Surrogate-model predictions

{"compound": "P63/mmc Hf(0001) on Cmcm VB(111)", "method": "ML-predicted r²SCAN+rVV10", "work of separation [J m⁻²]": 4.58}
{"compound": "Re(0001) on YAlO3(100) (orthorhombic perovskite structure)", "method": "ML-predicted r²SCAN+rVV10", "remark": "this method failed a lab check: a work of adhesion's change between two substrates", "work of separation [J m⁻²]": 1.6}
{"compound": "Fm-3m LaSb(100) on P42/mcm AgTaF6(001)", "method": "ML-predicted r²SCAN+rVV10", "remark": "this method failed a lab check: work of separation", "work of separation [J m⁻²]": 1.01}
{"compound": "Im-3m Cs(100) on Pm-3m TbZn(111)", "method": "ML-predicted r²SCAN+rVV10", "work of separation [J m⁻²]": 0.78}